Estimates, from a fitted model

Chapter 3 focuses on NdSbPdO$_{6}$, with an ML-estimated modulus of rigidity of 57 GPa.